Estimated by a model fitted to DFT

Within estimated hybrid DFT (HSE06), Ti on Mg's site next to interstitial Be in MgO (Fm-3m) is found to have a binding energy for Ti_{Mg}^{0} + Be_{i}^{2+} → (Ti_{Mg}–Be_{i})^{2+} (positive if bound) of 0.72 eV.
Within ML-hybrid DFT (HSE06), the hydrogen-lithium pair (H_{i}–Li_{i}) in β-gallium(III) oxide is found to have a binding energy for Fermi level at the host's own trapped hole's level (positive if bound) of -0.23 eV.
The indium-yttrium pair (In_{Zn}–Y_{Zn}) in zincite (zinc oxide) was studied in surrogate hybrid DFT (HSE06), where its binding energy for Fermi level at the conduction band minimum (positive if bound) equals -0.46 eV.
Within surrogate hybrid DFT (HSE06), the beryllium-chlorine pair (Be_{Ca}–Cl_{F}) in fluorite calcium fluoride is found to have a binding energy for Be_{Ca}^{+} + Cl_{F}^{2+} → (Be_{Ca}–Cl_{F})^{3+} (positive if bound) of 1.1 eV.
Within ML-predicted hybrid DFT (HSE06), the sulfur-germanium pair (S_{Ge}–Ge_{i}) in diamond-cubic germanium is found to have a binding energy for S_{Ge}^{0} + Ge_{i}^{2+} → (S_{Ge}–Ge_{i})^{2+} (positive if bound) of 1.98 eV.
Within ML-hybrid DFT (HSE06), the germanium-magnesium pair (Ge_{Al}–Mg_{Al}) in θ-aluminum oxide (remark: shallow levels aren't counted) is found to have a (0/+) defect level above the top of the valence band of 0.1 eV.
Within estimated hybrid DFT (HSE06), Ge on Zr's site next to a vacancy of Zr in HfZrO4 (Pc) (an ordered alloy) is found to have a binding energy for Ge_{Zr}^{2-} + V_{Zr}^{4-} → (Ge_{Zr}–V_{Zr})^{6-} (positive if bound) of -0.65 eV.
Within ML-DFT (r2SCAN), diffusion of interstitial molybdenum in monoclinic zirconium dioxide (q = +6) is found to have a migration barrier of 2.2 eV.